Estimates, from a fitted model

For each compound: ML-estimated band gap energy [eV]; ML-estimated fusion temperature [K]
Ca4Li2Ge8O21, 5.25 1530
Mo0.1Se0.9O2, 3.24 669
PbLi4Se3, 1.85 1208
Mg1.3Ti0.7N2, 2.26 1960
Dy2SnO5, 4.34 2314
Lu0.7Tb0.3VO4, 3.59 1999
Tl2SiS2Se, 2.03 801
Mg0.94Cd0.06S, 4.82 1826
AlLaTe3O9, 4.19 1225
Yb2BaO4, 4.36 2384
SnMgCs2Se2S2, 2.70 1065
Ni2BiSbSeTe4, 0.15 950
AgS12, 2.18 435
ZnFe2S4, 0.71 1291
Sn0.55Ge0.45O (Pnma), 1.76 1064
SbAgPbSe3, 0.76 871